| compound | theory | remark | refractive index at 633 nm |
|---|---|---|---|
| amorphous silicon barium oxynitride (Si0.61Ba0.39O0.613N0.664) | ML-r2SCAN with HSE06's shift | a learned potential made the glass; this method failed a lab check | 1.886 |
| amorphous lanthanum aluminum oxynitride (La0.72Al0.28O0.614N0.59) | ML-r2SCAN with HSE06's shift | a learned potential made the glass; this method failed a lab check | 2.347 |
| amorphous Hf0.82Ta0.12Al0.06Ox | ML-r2SCAN with HSE06's shift | a learned potential made the glass; this method failed a lab check | 2.087 |
| amorphous Hf56Zn44 oxide | ML-r2SCAN with HSE06's shift | a learned potential made the glass; this method failed a lab check | 2.043 |
| amorphous Si82Al14Ba4 oxide | ML-r2SCAN with HSE06's shift | a learned potential made the glass; this method failed a lab check | 1.492 |
| amorphous Al0.69Ge0.22Si0.09O1.66 | ML-r2SCAN with HSE06's shift | a learned potential made the glass; this method failed a lab check | 1.692 |
| amorphous Si0.43Lu0.32La0.25O1.71 | ML-r2SCAN with HSE06's shift | a learned potential made the glass; this method failed a lab check | 1.806 |
| amorphous silicon yttrium calcium oxynitride (Si0.76Y0.2Ca0.04O1.196N0.442) | ML-r2SCAN with HSE06's shift | a learned potential made the glass; this method failed a lab check | 1.754 |
| amorphous In0.79Si0.21Ox | ML-r2SCAN with HSE06's shift | a learned potential made the glass; this method failed a lab check | 1.975 |
| amorphous Si0.76Mg0.16Y0.08Ox | ML-r2SCAN with HSE06's shift | a learned potential made the glass; this method failed a lab check | 1.545 |
| amorphous aluminum yttrium boron oxynitride (Al0.6Y0.29B0.11O0.614N0.59) | ML-r2SCAN with HSE06's shift | a learned potential made the glass; this method failed a lab check | 1.998 |
| amorphous Al45Y28C27 oxide | ML-r2SCAN with HSE06's shift | a learned potential made the glass; this method failed a lab check | 1.748 |